Formula; Functional; Remark; Modulus of elasticity in tension [GPa]
a-Ge47Te33As20; ML-r²SCAN+rVV10; a learned potential made the glass; 35.2
amorphous Al59La33Mo8 oxide; ML-r²SCAN+rVV10; a learned potential made the glass; 99
a-Al0.69Si0.25Ba0.06OxNy (N/(N+O) = 0.4); ML-r²SCAN+rVV10; a learned potential made the glass; 159
a-W68Te18Ge14; ML-r²SCAN+rVV10; a learned potential made the glass; 112
a-Ge0.8Si0.2O2; ML-r²SCAN+rVV10; a learned potential made the glass; 47.0
Zr62B20Ti18 amorphous alloy; ML-r2SCAN meta-GGA; "a learned potential made the glass; the modulus is about 15% above a fully relaxed glass's"; 91
a-GeO2-SnO2-Ga2O3 (38.4 mol% SnO2 and 13 mol% Ga2O3, balance GeO2); ML-r²SCAN+rVV10; a learned potential made the glass; 92
a-Si0.52Ta0.4La0.08OxNy (N/(N+O) = 0.3); ML-r²SCAN+rVV10; a learned potential made the glass; 106
amorphous Zn71P16Sb13 oxide; ML-r²SCAN+rVV10; a learned potential made the glass; 86
a-GeO2-ZrO2-MgO (21 mol% ZrO2 and 19 mol% MgO, balance GeO2); ML-r²SCAN+rVV10; a learned potential made the glass; 88
a-Al56C44 (2.660 g/cc); ML-r²SCAN+rVV10; a learned potential made the glass; 233
Ni65Pt21Mo14 amorphous alloy; ML-r2SCAN meta-GGA; "a learned potential made the glass; the modulus is about 15% above a fully relaxed glass's"; 135
amorphous Ni61Fe34Mo5; ML-r2SCAN meta-GGA; "a learned potential made the glass; the modulus is about 15% above a fully relaxed glass's"; 140
Co64Ca36 amorphous alloy; ML-r2SCAN meta-GGA; "a learned potential made the glass; the modulus is about 15% above a fully relaxed glass's"; 49.6
amorphous Si68B17Al15 oxide; ML-r²SCAN+rVV10; a learned potential made the glass; 61
amorphous Y73Cu27 oxynitride with 15% N; ML-r²SCAN+rVV10; a learned potential made the glass; 103
W52B26Mg22 amorphous alloy; ML-r2SCAN meta-GGA; "a learned potential made the glass; the modulus is about 15% above a fully relaxed glass's"; 168
amorphous Zn64In27Al9 oxide; ML-r²SCAN+rVV10; a learned potential made the glass; 99
a-Se53S31Sb16; ML-r²SCAN+rVV10; a learned potential made the glass; 13.9
a-Se85S10Ge5; ML-r²SCAN+rVV10; a learned potential made the glass; 11.4
a-Si0.78Ba0.12Y0.05B0.05OxNy (N/(N+O) = 0.22); ML-r²SCAN+rVV10; a learned potential made the glass; 80
amorphous As43Ge25Se32; ML-r²SCAN+rVV10; a learned potential made the glass; 27.1
amorphous In75Ti25 oxide; ML-r²SCAN+rVV10; a learned potential made the glass; 110
a-N59La41 (2.189 g/cc); ML-r²SCAN+rVV10; a learned potential made the glass; 75